Ta₃Al₃Zr₁₀ in P6̄2m / ML-r2SCAN meta-GGA / elastic constant (C33) 188 GPa